Calculated results with some random noise added

Q: What does approximate HSE06 give for C on O's site next to Sn on Hf's site in monoclinic HfO2 (remark: the host may rearrange around C_O–Sn_Hf(+6); C_O–Sn_Hf(+6) may not be converged; the host may rearrange around C_O(+6); C_O(+6) may not be converged)?
A: The binding energy (positive if they attract) (C_O(+6) + Sn_Hf(0) → C_O–Sn_Hf(+6)) is -0.45 eV.